Crystal & Symmetry & System & Functional & Remark & Result \\
\hline
MgCd₃Se₄ & P4̄3m & - & ML-DD-RSH-CAM with spin-orbit coupling & - & estimated bandgap energy 2.52 eV \\
amorphous SiO₂/HfO₂ stack with an oxide layer whose cations are 75% lithium and 25% calcium & - & - & ML-r²SCAN & a learned potential made the glass; this method failed a lab check; the HfO2 is largely crystalline & ΔVT -0.852 V \\
Mg₆CuSb₂ & P6̄2m & - & ML-r²SCAN & - & estimated bandgap energy 0.00 eV \\
BiGaO₃(010)/PdF₄(100) junction & - & - & ML-r2SCAN+rVV10 with HSE06 band edges & - & valence-band edge of the film above that of the substrate 1.45 eV \\
β-(Al₀.₆₂₅Ga₀.₃₇₅)₂O₃/β-Al₀.₅In₀.₅GaO₃ heterostructure, pseudomorphic on β-AlGaO₃(001) & - & - & an ML model of a dielectric-dependent hybrid + spin-orbit coupling & this method failed a lab check & valence-band edge of the first layer above that of the second layer -0.55 eV \\
Y₂GaSi₂ & Immm & - & ML-r²SCAN & - & bulk resistivity at room temperature 29.7 μΩ cm \\
Sc₁₁Rh₄Ga₉ & Cmmm & - & ML-r²SCAN & - & E_f -0.80 eV per atom \\
TlFeO3 & R3m & (0001) surface & ML-r²SCAN & - & γ_surf 0.94 J m-2 \\
RaN₂ & C2/c & - & ML-r²SCAN & - & estimated bandgap energy 0.00 eV \\
LiCuF₃ & Cc & - & ML-HSE06 & - & estimated bandgap energy 4.62 eV \\
film of KYS₂(0001) on hexagonal CdSe(112̄0) & - & - & ML-r2SCAN+rVV10 & this method failed a lab check & interface separation energy 0.24 J m-2 \\
ML SnSe₂ in contact with 1T-TaSe₂ & - & - & ML-r2SCAN+rVV10 & - & unrelaxed W_sep 0.25 J m-2 \\